Task: estimate the ML-r2SCAN with HSE06 band edges result for V(Ge) in Be2Ge2SMg3 in C2 (remark: further charges may be stable).
Answer: transition level above valence band (+1/0) 0.65 eV

Q: What does ML-r2SCAN+rVV10 give for CaSr2Zn2Ga2 in R-3m?
A: The plasma frequency is 2.76 eV.

Task: estimate the ML-r2SCAN+rVV10 result for amorphous Te57Si39Ti4 oxide (remark: a learned potential made the glass).
Answer: formation energy -1.87 eV/atom

Task: estimate the ML-r2SCAN+rVV10 result for NaSbN2 in I-42d.
Answer: mean electron effective mass 0.276 electron masses

Q: What does ML-r2SCAN+rVV10 give for TlGeI3 in Cmcm?
A: The hole mass is 0.52 m_e.

Task: estimate the ML-r2SCAN on a learned potential's paths result for interstitial Au (Au(i)) diffusion in Sr3ScCd3Au3 in P-3m1 (path: the easiest).
Answer: migration barrier 0.51 eV

Q: What does ML-r2SCAN meta-GGA give for a (11-21)-oriented Ra12Mn3Cu3Hg2As7 surface in P-62m?
A: The work function is 2.42 eV.

Task: estimate the ML-r2SCAN+rVV10 with HSE06 band edges result for tetragonal Bi2O2Se(112) covered by hexagonal Pd2Si(0001) (remark: this method failed a lab check).
Answer: electron barrier -0.46 eV